Machine-learning estimates, not calculations

Q: What does surrogate HSE give for interstitial Co diffusion in anatase titanium dioxide (No. 141) (singly positive)?
A: The migration barrier is 0.85 eV.

Task: estimate the estimated HSE result for Ti migration by the interstitial mechanism in CdTe (F-43m) (zinc-blende, charge +3).
Answer: migration barrier 1.17 eV

Q: What does surrogate r²SCAN give for interstitial Zr diffusion in hexagonal lanthanum oxide (No. 164) (doubly positive)?
A: The migration barrier is 1.59 eV.

Q: What does ML-estimated HSE give for interstitial Pt diffusion in β-silicon nitride (No. 176) (doubly positive)?
A: The migration barrier is 0.72 eV.

Q: What does estimated HSE give for interstitial Zr diffusion in Si (silicon) (singly positive)?
A: The migration barrier is 2.42 eV.

Q: What does ML-r²SCAN give for interstitial N diffusion in MgO (magnesium oxide) (net charge 0)?
A: The migration barrier is 1.54 eV.

Task: estimate the estimated r²SCAN result for C-vacancy-assisted migration of C-site F in 3C-silicon carbide (No. 216) (singly positive).
Answer: migration barrier 4.58 eV

Task: estimate the estimated r²SCAN result for Si-vacancy-assisted migration of Si-site Re in C54 titanium disilicide (No. 70).
Answer: migration barrier 1.83 eV

Task: estimate the surrogate r²SCAN result for N-vacancy-assisted migration of N-site Mg in WC-type tantalum nitride (No. 187).
Answer: migration barrier 4.52 eV

Q: What does estimated r²SCAN give for Be migration by the interstitial mechanism in InP (F-43m) (zinc-blende, charge 0)?
A: The migration barrier is 1.02 eV.

Task: estimate the estimated r²SCAN result for Cu migration by the interstitial mechanism in YF3 (Pnma) (orthorhombic, charge +1).
Answer: migration barrier 0.91 eV

Q: What does surrogate HSE give for interstitial Ti diffusion in tetragonal zirconia (No. 137) (net charge +4)?
A: The migration barrier is 2.61 eV.

Task: estimate the ML-r²SCAN result for Cl migration by the vacancy mechanism in CoSi2 (Fm-3m) (fluorite-type, on Co's site, paired with a vacancy of Co).
Answer: migration barrier 3.13 eV

Q: What does ML-predicted r²SCAN give for interstitial Br diffusion in GaP (gallium phosphide) (singly negative)?
A: The migration barrier is 0.88 eV.

Task: estimate the ML-estimated r²SCAN result for Cd migration by the interstitial mechanism in GeO2 (P3121) (α-quartz, charge +2).
Answer: migration barrier 0.29 eV

Task: estimate the estimated r²SCAN result for interstitial Pt diffusion in ZnTe (zinc telluride) (singly positive).
Answer: migration barrier 0.39 eV

Task: estimate the surrogate r²SCAN result for interstitial Cl diffusion in bulk 2H-molybdenum disulfide (No. 194) (singly positive).
Answer: migration barrier 0.71 eV

Task: estimate the ML-r²SCAN result for interstitial Sn diffusion in GaAs (gallium arsenide) (singly positive).
Answer: migration barrier 1.06 eV

Q: What does ML-predicted r²SCAN give for interstitial Ti diffusion in ZnSe (zinc selenide) (net charge 0)?
A: The migration barrier is 1.14 eV.

Task: estimate the ML-estimated r²SCAN result for Rh-vacancy-assisted migration of Rh-site La in Rh (rhodium).
Answer: migration barrier 2.25 eV

Q: What does ML-r²SCAN give for interstitial Ca diffusion in rhombohedral yttrium oxyfluoride (No. 166) (doubly positive)?
A: The migration barrier is 1.89 eV.

Q: What does ML-estimated HSE give for interstitial Mo diffusion in bixbyite scandium oxide (No. 206) (doubly positive)?
A: The migration barrier is 2.23 eV.

Q: What does ML-predicted r²SCAN give for O-vacancy-assisted migration of O-site P in polar orthorhombic hafnium oxide (No. 29) (singly positive)?
A: The migration barrier is 1.72 eV.

Q: What does ML-estimated HSE give for Se migration by the vacancy mechanism in Al2O3 (C2/m) (θ-phase, on O's site, paired with a vacancy of O, charge 0)?
A: The migration barrier is 4.38 eV.